Neural-network predictions for possibly hypothetical materials (not first-principles results)

formula, space group, case, method, remark, result
P4/nmm BaHCl(001) on Cmc21 BaMgF4(010), -, -, ML-r2SCAN+rVV10 with HSE06 band edges, -, valence offset (film less substrate) 4.17 eV
Nb2PbBaO7, No. 7, -, ML-r2SCAN, -, electronic permittivity by r2SCAN 5.39
MnRb2Cl4(301) surface, No. 139, -, ML-r2SCAN+rVV10, -, ionization energy 5.73 eV
MoPa12O33, No. 5, "pair of Mo_Pa and Pa_Mo antisite defects, charge: 0", ML-r2SCAN, -, energy to exchange two nearby atoms 1.36 eV
Tl2WO6, No. 14, -, ML-r2SCAN, -, bulk modulus 99 GPa
RhMo3, No. 225, -, "ML-r2SCAN, from the Fermi surface", -, mean plasma frequency 5.78 eV
Ga5As3S3, No. 25, substitutional nickel impurity at the gallium site (Ni_Ga), ML-HSE06, further charges may be stable, transition level above valence band (0/-1) 0.22 eV
cubic TiN(100)/rhombohedral KErS2(0001), -, -, ML-r2SCAN+rVV10 with HSE06 band edges, this method failed a lab check; 4f levels left out, electron barrier 2.78 eV
KTiO5Bi, No. 33, -, ML-r2SCAN, -, mean electron effective mass 0.91 m_e
cubic FeCo(110)/B1 NaH(100), -, -, ML-r2SCAN+rVV10 with HSE06 band edges, this method failed a lab check, electron barrier 1.42 eV
Be3MgTe4(311) surface, No. 215, from the bulk band edges, ML-HSE06, -, ionization energy 5.87 eV
Bi2Si2O7, No. 227, "silicon-site vacancy (V_Si), at the defect's most favorable μ limit", ML-r2SCAN with HSE06 band edges, further charges may be stable, formation energy with Fermi level in mid gap 0.93 eV
AlRu/a-SiO2, -, -, ML-r2SCAN, a learned potential made the glass; this method failed a lab check, effective work function 4.03 eV
BaPuO4, Pbcm, "neutral O vacancy, O-rich", ML-r2SCAN+U, -, formation energy 2.23 eV
monoclinic HfZrO4(001) [ferroelectric hafnia (100)] on rhombohedral CaGa2As2(10-14), -, -, ML-r2SCAN+rVV10, this method failed a lab check, work of separation 0.96 J/m²
Rb3LiSn2O6, Fdd2, -, ML-HSE06, -, estimated band gap 3.98 eV
"glassy Sr31N14H55 (at.%, density 2.098 g/cm³)", -, -, ML-r2SCAN, a learned potential made the glass, static dielectric constant 11.5
glassy Sb18Te26S56 (at.%), -, -, ML-r2SCAN+rVV10, a learned potential made the glass, formation energy 0.00 eV/atom
AlDy2K3Se6, No. 36, "neutral aluminum-site vacancy (V_Al), Al-rich chemical potentials", ML-r2SCAN+rVV10, -, formation energy 4.89 eV
CsBrCl, No. 139, -, ML-r2SCAN and r2SCAN+rVV10, -, static dielectric constant 8.0
amorphous Hf45Mg39Zr16 oxynitride with 32% N, -, -, ML-r2SCAN with HSE06's shift, a learned potential made the glass; this method failed a lab check, estimated Tauc gap 3.68 eV
"BaSnxGe1−xO3 (x = 0.5)/BiInO3, coherently strained to (001)-oriented KTa0.25Nb0.75O3", -, -, an ML model of a dielectric-dependent hybrid with spin–orbit coupling, this method failed a lab check, hole barrier from the first layer into the second -1.01 eV
1L-BiOBr/ZrTe2, -, -, ML-r2SCAN+rVV10 with HSE06 band edges, this method failed a lab check, electron barrier 0.13 eV
TlAm(PO4)2, I-4m2, -, ML-HSE06, -, estimated band gap 2.40 eV
Au8Ga5Al3Sc6, No. 71, -, ML-r2SCAN, -, formation energy -0.72 eV/atom
NbNaF6, No. 225, -, ML-r2SCAN, -, bulk modulus 23.6 GPa
"glassy La2O3–TiO2–SiO2–Ta2O5 (32.9 mol% La2O3, 47.6 mol% TiO2, 12.6 mol% SiO2, 7 mol% Ta2O5)", -, -, an ML model of a learned potential, -, density 5.55 g/cm³
CeZrPb2O6, No. 14, -, ML-r2SCAN, -, bulk modulus 119 GPa
Al2GaPd5(010) surface, No. 65, -, ML-r2SCAN, -, work function 4.51 eV
"glassy Al2O3–MgO (85.2 mol% Al2O3, 14.8 mol% MgO)", -, -, ML-r2SCAN, a learned potential made the glass, static dielectric constant 8.6
amorphous Nb55La45 oxide, -, -, ML-r2SCAN with HSE06's shift, a learned potential made the glass; this method failed a lab check, estimated Tauc gap 4.58 eV
BiMg4CsSb6, No. 5, -, ML-r2SCAN+rVV10, -, hole mass 0.86 m_e